Approximate values from a learned model for real and hypothetical materials (not calculations)

Calculations on Li5Cu3Ti4O12 (C2/m, #12) with ML-HSE06 hybrid DFT yield a high-frequency dielectric constant ε_∞ of 4.71.
With ML-r²SCAN with HSE06 band edges, we obtain for In on Ge's site in Be2Ge2As3P (C2) (remark: further charges may be stable) an acceptor level (0/−1) above E_v of 0.02 eV.
With ML-r2SCAN meta-GGA, we obtain for Ge3AsP2 (C2/m, #12) a static dielectric constant ε_0 of 12.3.
Calculations on a-Al19B12.2Mg11O57.8 with ML-r²SCAN with HSE06's shift (remark: a learned potential made the glass; this method failed a lab check) yield an estimated optical band gap E_g from the Tauc plot of 5.85 eV.